# ML estimates for known or invented materials

[ML-DD-RSH-CAM] tysonite-type bismuth trifluoride, Bi_i (remark: further charges may be stable): transition level above valence band (0/-1) = 6.40 eV